Machine-learning estimates, not calculations

{"compound": "NiAl(110)/NaRhO2(10-14) stack", "method": "estimated r2SCAN+rVV10", "remark": "this method failed a lab check: work of separation", "interfacial work of separation [J/m2]": 1.91}
{"compound": "PaIr3(111)/Ir(111) stack", "method": "estimated r2SCAN+rVV10", "interfacial work of separation [J/m2]": 4.65}
{"compound": "Pm-3m NbRh3(110) on F-43m GaAs(100)", "method": "estimated r2SCAN+rVV10", "remark": "this method failed a lab check: work of separation", "interfacial work of separation [J/m2]": 4}
{"compound": "SrTl(111)/MgTiO3(01-12) stack", "method": "estimated r2SCAN+rVV10", "remark": "this method failed a lab check: work of separation", "interfacial work of separation [J/m2]": 1.07}
{"compound": "LaAlO3(11−20) (rhombohedral perovskite structure)/CuAu(101) interface", "method": "estimated r2SCAN+rVV10", "remark": "this method failed a lab check: a work of adhesion's change between two substrates", "interfacial work of separation [J/m2]": 1.16}
{"compound": "Co2MnGa(110)/YPt2(110) stack", "method": "estimated r2SCAN+rVV10", "interfacial work of separation [J/m2]": 3.52}
{"compound": "Ag(100)/Sr3GeO(010) stack", "method": "estimated r2SCAN+rVV10", "remark": "this method failed a lab check: work of separation", "interfacial work of separation [J/m2]": 0.94}
{"compound": "Ca(100)/Ba3MgNb2O9(01-11) stack", "method": "estimated r2SCAN+rVV10", "remark": "this method failed a lab check: work of separation", "interfacial work of separation [J/m2]": 2.41}
{"compound": "TaSe3(001)/Pt3Si(11-1) stack", "method": "estimated r2SCAN+rVV10", "interfacial work of separation [J/m2]": 1.32}
{"compound": "Ba(110) on NbB(111) (CrB structure)", "method": "estimated r2SCAN+rVV10", "remark": "this method has passed no lab check, and failed one on pairs that react", "interfacial work of separation [J/m2]": 1.88}
{"compound": "LaCd(110)/rhombohedral BaTiO3(11-20) stack", "method": "estimated r2SCAN+rVV10", "remark": "this method failed a lab check: work of separation", "interfacial work of separation [J/m2]": 2.29}
{"compound": "BaAgSb(10-10)/rhombohedral LaAlO3(10-11) stack", "method": "estimated r2SCAN+rVV10", "interfacial work of separation [J/m2]": 0.74}
{"compound": "Fm-3m CoSi2(111) on Cmcm Hf3AlN(001)", "method": "estimated r2SCAN+rVV10", "interfacial work of separation [J/m2]": 3.18}
{"compound": "hexagonal MoTe2(0001)/BaAgSb(0001) stack", "method": "estimated r2SCAN+rVV10", "interfacial work of separation [J/m2]": 0.47}
{"compound": "MoB(110) (α-MoB structure)/Cu(001) interface", "method": "estimated r2SCAN+rVV10", "remark": "this method has passed no lab check, and failed one on pairs that react", "interfacial work of separation [J/m2]": 3.33}
{"compound": "PrMg2(100)/TaP(001) stack", "method": "estimated r2SCAN+rVV10", "interfacial work of separation [J/m2]": 3.25}
{"compound": "P41212 Ti5Si4(001) on R-3m PtCoO2(11-20)", "method": "estimated r2SCAN+rVV10", "interfacial work of separation [J/m2]": 4.1}
{"compound": "TiN(100)/Co2Si(001) stack", "method": "estimated r2SCAN+rVV10", "interfacial work of separation [J/m2]": 2.4}
{"compound": "Cu(111)/tetragonal MoO2(100) stack", "method": "estimated r2SCAN+rVV10", "interfacial work of separation [J/m2]": 1}
{"compound": "Ba2CaWO6(112)/LaScO3(001) stack", "method": "estimated r2SCAN+rVV10", "interfacial work of separation [J/m2]": 2.83}
{"compound": "Pd3S(001)/ZrGe2(010) stack", "method": "estimated r2SCAN+rVV10", "interfacial work of separation [J/m2]": 2.79}
{"compound": "Tl(10-11)/IrO2(100) stack", "method": "estimated r2SCAN+rVV10", "interfacial work of separation [J/m2]": 1.64}
{"compound": "I41/amd ScVO4(100) on Immm Na2PtO2(001)", "method": "estimated r2SCAN+rVV10", "interfacial work of separation [J/m2]": 0.71}
{"compound": "P-62m Pd2Si(0001) on P3121 IrGe4(0001)", "method": "estimated r2SCAN+rVV10", "interfacial work of separation [J/m2]": 3.12}